Neural-network predictions for possibly hypothetical materials (not calculations):

We ran ML-DFT-r2SCAN on Rb2Ni(SeO4)2·2H2O (P-1) and found that its formation energy is -1.2 eV/atom. We ran ML-r2SCAN+rVV10 on Rb6Cs10SiCl18 (P21) and found that its formation energy is -2.2 eV/atom. We ran ML-PBE0 on CrAcBO6 (P312) and found that its formation energy is -2.4 eV/atom. When In4Pd3 (R-3) is calculated with ML-DFT-r2SCAN, the formation energy is -0.5 eV/atom. When Ni2SeS (Pmmm) is calculated with ML-r2SCAN+rVV10, the formation energy is -0.3 eV/atom. When GeU2O8 (C2) is calculated with ML-DFT-HSE06, the formation energy is -2.7 eV/atom. We ran ML-r2SCAN+rVV10 on AsTaS4 (I-43m) and found that its formation energy is -0.6 eV/atom. When thorium dicarbide (ThC2) (I4/mmm) is calculated with ML-DFT-r2SCAN, the formation energy is -0.4 eV/atom. When Ca3La2Ge4 (P21/c) is calculated with ML-DFT-r2SCAN, the formation energy is -0.9 eV/atom. We ran ML-DFT-r2SCAN on ScV2O4 (P3121) and found that its formation energy is -2.9 eV/atom. We ran ML-DFT-PBEsol on Ti3AuN2 (P63/mmc) and found that its formation energy is -1.5 eV/atom. When IrNiGe2 (Pmc21) is calculated with ML-r2SCAN+rVV10, the formation energy is -0.3 eV/atom. When AlGaIn2O6 (P-1) is calculated with ML-r2SCANh, the formation energy is -2.3 eV/atom. When Pd3AgCuZn6Y4 (P-3m1) is calculated with ML-DFT-r2SCAN, the formation energy is -0.5 eV/atom. When ScInThS5 (I41md) is calculated with ML-r2SCAN+rVV10, the formation energy is -1.7 eV/atom. When Sn3Ni14Co15Cr7Al35 (R-3m) is calculated with ML-DFT-r2SCAN, the formation energy is -0.4 eV/atom. We ran ML-DFT-r2SCAN on Ni5Ir2Ba12 (C2/m) and found that its formation energy is 0.0 eV/atom. We ran ML-r2SCAN+U on Na3MoO5 (P42/ncm) and found that its formation energy is -1.9 eV/atom. We ran ML-DFT-PBEsol on Cr3Th (Cmcm) and found that its formation energy is 0.3 eV/atom. When HfScTiC2 (P-42m) is calculated with ML-DFT-r2SCAN, the formation energy is -0.7 eV/atom. When Rh4Sr2B (I4/mmm) is calculated with ML-DFT-r2SCAN, the formation energy is -0.3 eV/atom. When Cu3Na3Te4Cl4 (R-3m) is calculated with ML-DFT-r2SCAN, the formation energy is -1.0 eV/atom. We ran ML-DFT-r2SCAN on ZnMgPF (P4/nmm) and found that its formation energy is -1.6 eV/atom. We ran ML-r2SCAN+rVV10 on IrInBr6 (R3m) and found that its formation energy is -0.7 eV/atom. We ran ML-DFT-r2SCAN on RuTcFe4Sr4 (Cmce) and found that its formation energy is 0.2 eV/atom. We ran ML-DFT-HSE06 on Ba2CaTeO6 (R3) and found that its formation energy is -2.4 eV/atom. We ran ML-DFT-r2SCAN on Sn3Ga4InBa2 (P-4m2) and found that its formation energy is -0.4 eV/atom. We ran ML-r2SCAN+rVV10 on SnBeN2 (Pmc21) and found that its formation energy is -0.5 eV/atom. We ran ML-r2SCAN+rVV10 on BaSrCa2Te4 (P2/m) and found that its formation energy is -2.0 eV/atom. When Cu3Hf5 (P4/mmm) is calculated with ML-DFT-r2SCAN, the formation energy is -0.1 eV/atom. We ran ML-r2SCAN+rVV10 on Bi2Hg3P4 (P-1) and found that its formation energy is 0.1 eV/atom. When ScAgGe2S6 (C2/c) is calculated with ML-r2SCAN+rVV10, the formation energy is -0.8 eV/atom.